A fitted model's guesses for materials that may not exist (not first-principles results):

Ir₂ZnZr (110) surface (Fm3̄m) by an ML model of the study of adsorption in HSE06+D4 (starting from r2SCAN's structures) → ΔE_ads of H (HSE06-D4) -1.14 eV
Ca₂N₄Ti₅ (0001) surface (P3̄m1) by an ML model of the study of adsorption in HSE06 (starting from r2SCAN's structures) → HSE06 adsorption energy of OH -2.33 eV
Cd₃N₄Ti₅ (101̄2) surface (P6₃/mmc) by ML-RPBE → energy of oxygen adsorption with the revised Perdew–Burke–Ernzerhof (RPBE) functional -2.09 eV
Y4Zn2InGa2S4 (Fmm2), (010) surface by ML-r2SCAN → ΔE_ads(OH) at the r²SCAN level -1.26 eV
CeSrSn (Pnma), (210) surface by ML-RPBE → adsorption energy of NH₂ calculated with the RPBE functional -1.12 eV
RuB2 (Pnma), (100) surface by ML-r2SCAN → E_ad of Cl using r²SCAN -1.38 eV
Fe2AlGa (Fm-3m), (311) surface by ML-RPBE → energy of hydrogen adsorption with the revised Perdew–Burke–Ernzerhof (RPBE) functional -0.35 eV
Ga₃Mn₇P₄Zr (110) surface (P4/mmm) by ML-r2SCAN → E_ad of Cl using r²SCAN -1.88 eV
CaCdPt (211) surface (Pnma) by ML-r2SCAN → E_ad of H using r²SCAN -0.37 eV
ordered Ba₀.₅Sr₀.₅O (001) surface (P4/mmm) by an ML model of the study of adsorption in HSE06+D4 (starting from r2SCAN's structures) → ΔE_ads of H (HSE06-D4) 0.44 eV
CoTc₂TiV₂ (001) surface (I4̄m2) by an ML model of the study of adsorption in HSE06 (starting from r2SCAN's structures) → Cl adsorption energy (HSE06) -2.46 eV
RuIr2Zn7 (I4/mmm), (100) surface by ML-RPBE → energy of hydrogen adsorption with the revised Perdew–Burke–Ernzerhof (RPBE) functional -0.39 eV
GaGe₃Ir₃Ti₂ (0001) surface (P3m1) by an ML model of the study of adsorption in HSE06+D4 (starting from r2SCAN's structures) → ΔE_ads of H (HSE06-D4) -0.63 eV
AuBC₇Sb₇ (010) surface (Cmcm) by ML-RPBE → energy of oxygen adsorption with the revised Perdew–Burke–Ernzerhof (RPBE) functional 1.47 eV
Ga₆IrY (101) surface (P4/mmm) by ML-r2SCAN → E_ad of O using r²SCAN -1.14 eV
AuHg₃K (130) surface (Cmcm) by an ML model of the study of adsorption in HSE06+D4 (starting from r2SCAN's structures) → CO adsorption energy (HSE06+D4) -0.31 eV
Al₂As₄BeSi (101) surface (I4̄2m) by ML-r2SCAN → ΔE_ads(CO) at the r²SCAN level -0.97 eV
BC₃Sc₃ (001) surface (P4/mmm) by ML-RPBE → energy of hydrogen adsorption with the revised Perdew–Burke–Ernzerhof (RPBE) functional -0.11 eV
Co₅Ir₂Zn (001) surface (C2/m) by ML-r2SCAN → ΔE_ads(CH₃) at the r²SCAN level 0.54 eV
Au₈RhTh (001) surface (Cmcm) by ML-RPBE → adsorption energy of HCOO calculated with the RPBE functional -0.76 eV
Bi₅In₂Ir₅Te₃ (110) surface (C2/c) by ML-RPBE → adsorption energy of CO calculated with the RPBE functional -1.68 eV
GaGeMo (001) surface (Pmm2) by ML-r2SCAN → ΔE_ads(H₂O) at the r²SCAN level -0.53 eV
AmGdNbO₆ (001) surface (P2₁/c) by ML-r2SCAN → E_ad of F using r²SCAN 0.26 eV
La2FeAlO6 (P21/c), (111) surface by an ML model of the study of adsorption in HSE06 (starting from r2SCAN's structures) → HSE06 adsorption energy of OH 0.56 eV